Estimates, from a fitted model

Each compound, then its ML-estimated Young's modulus [GPa]
Ta₀.₁V₀.₉C, 464
In₀.₇₈Pt₀.₂₂, 82
ReGe₂, 280
Co2MoSi4, 258
Gd₅Mg₂₄, 53
Zr₀.₆₇Y₀.₃₃O₁.₉₂₆, 222
Hf₀.₈₂Zr₀.₁₈B₂, 538
silver monohydride (AgH) (P6₃mc), 51